Surrogate-model predictions

cubic Sc2O3 (space group Ia-3), carbon–molybdenum defect pair (C(O)–Mo(Sc)) | estimated HSE06 hybrid DFT | complex binding energy ((C(O)-Mo(Sc))^{+7} formed from C(O)^{+6} + Mo(Sc)^{+1}, energy released on pairing) -1.3 eV
diamond (C), arsenic–iron defect pair (As(C)–Fe(i)) | ML-estimated HSE06 hybrid DFT | complex binding energy (neutral defects, energy released on pairing) 2.6 eV
quartz (SiO2) (space group P3221), arsenic–lithium defect pair (As(O)–Li(i)) | estimated HSE06 hybrid DFT | complex binding energy ((As(O)-Li(i))^{+2} formed from As(O)^{+1} + Li(i)^{+1}, energy released on pairing) -0.78 eV
α-Al2O3 (space group R-3c), Ge on Al's site next to interstitial vanadium (V, which isn't a vacancy) | estimated HSE06 hybrid DFT | complex binding energy ((Ge(Al)-vanadium(i))^{+3} formed from Ge(Al)^{+1} + vanadium(i)^{+2}, energy released on pairing) -0.79 eV
wurtzite GaN (space group P63mc), B on Ga's site next to Lu on Ga's site | surrogate HSE06 hybrid DFT | complex binding energy ((B(Ga)-Lu(Ga))^{0} formed from B(Ga)^{0} + Lu(Ga)^{0}, energy released on pairing) 0.3 eV
zinc-blende CdTe (space group F-43m), Ga on Cd's site next to N on Te's site | estimated HSE06 hybrid DFT | complex binding energy ((Ga(Cd)-N(Te))^{0} formed from Ga(Cd)^{+1} + N(Te)^{-1}, energy released on pairing) 0.36 eV
InGaZnO4 (space group P2/m), Nb on Ga's site next to Sb on Ga's site, an ordered alloy | ML-predicted HSE06 hybrid DFT | complex binding energy ((Nb(Ga)-Sb(Ga))^{+4} formed from Nb(Ga)^{+2} + Sb(Ga)^{+2}, energy released on pairing) -1.11 eV
cubic GaAs, aluminum–aluminum defect pair (Al(Ga)–Al(Ga)) | ML-estimated HSE06 hybrid DFT | complex binding energy ((Al(Ga)-Al(Ga))^{0} formed from Al(Ga)^{0} + Al(Ga)^{0}, energy released on pairing) -0.04 eV
bixbyite In2O3 (space group Ia-3), F on O's site next to interstitial Cr | ML-predicted HSE06 hybrid DFT | complex binding energy ((F(O)-Cr(i))^{+2} formed from F(O)^{+1} + Cr(i)^{+1}, energy released on pairing) -0.35 eV
ZB InP, arsenic–scandium defect pair (As(In)–Sc(In)) | ML-HSE06 hybrid DFT | complex binding energy (neutral defects, energy released on pairing) 0.12 eV
monoclinic HfO2 (space group P21/c), Cu on Hf's site next to a vacancy of O | estimated HSE06 hybrid DFT | complex binding energy ((Cu(Hf)-Vac(O))^{+2} formed from Cu(Hf)^{0} + Vac(O)^{+2}, energy released on pairing) 1.24 eV
β-Si3N4, gallium–magnesium defect pair (Ga(Si)–Mg(Si)) | surrogate HSE06 hybrid DFT | complex binding energy (neutral defects, energy released on pairing) 0.53 eV
wurtzite ZnO (space group P63mc), Cu on Zn's site next to interstitial Cr | surrogate HSE06 hybrid DFT | complex binding energy ((Cu(Zn)-Cr(i))^{+2} formed from Cu(Zn)^{0} + Cr(i)^{+2}, energy released on pairing) 0.61 eV
zinc-blende SiGe (space group F-43m), interstitial Cr next to interstitial O, an ordered alloy | ML-estimated HSE06 hybrid DFT | complex binding energy ((Cr(i)-O(i))^{0} formed from Cr(i)^{0} + O(i)^{0}, energy released on pairing) 0.54 eV
hexagonal La2O3 (space group P-3m1), Sc on La's site next to W on La's site | ML-predicted HSE06 hybrid DFT | complex binding energy (EF at midgap, energy released on pairing) 0.46 eV
alpha-SnO (space group P4/nmm), B on Sn's site next to Si on Sn's site | ML-estimated HSE06 hybrid DFT | complex binding energy (neutral defects, energy released on pairing) 0.19 eV